Surrogate-model predictions

[surrogate r2SCAN+rVV10] tetragonal Mo3B2(100)/rutile IrO2(100): work of separation per unit area = 4.18 J/m2
[surrogate r2SCAN+rVV10] tetragonal Hf3Te2(001)/α-MoB(001): work of separation per unit area = 0.7 J/m2
[surrogate r2SCAN+rVV10] cubic ZnS(100)/tetragonal ZnGeP2(100): work of separation per unit area = 2.35 J/m2
[surrogate r2SCAN+rVV10] Pm-3m LuPd(110) on Pm-3m Cu3Au(111): work of separation per unit area = 2.95 J/m2
[surrogate r2SCAN+rVV10] Pbam Y4C5(110) on Pa-3 MgTe2(100) (remark: this method failed a lab check: work of separation): work of separation per unit area = 1.2 J/m2
[surrogate r2SCAN+rVV10] P63/mmc ScAl3C3(0001) on P-6m2 GaSe(0001): work of separation per unit area = 0.88 J/m2
[surrogate r2SCAN+rVV10] Immm V3B4(001) on Pnma FeB(001): work of separation per unit area = 4.55 J/m2
[surrogate r2SCAN+rVV10] hexagonal ZrB2(0001)/L12 NbRh3(110): work of separation per unit area = 5.63 J/m2
[surrogate r2SCAN+rVV10] I4/mmm ZrH2(101) on Ccce AuSn4(010): work of separation per unit area = 1.37 J/m2
[surrogate r2SCAN+rVV10] cubic CsBr(110)/tetragonal AgAlS2(101): work of separation per unit area = 0.54 J/m2
[surrogate r2SCAN+rVV10] P42/mnm CoGa3(100) on Im-3m Li(110): work of separation per unit area = 1.96 J/m2
[surrogate r2SCAN+rVV10] P6/mmm YbSi2(10-11) on R-3m SrCN2(01-12) (remark: this method failed a lab check: work of separation): work of separation per unit area = 1 J/m2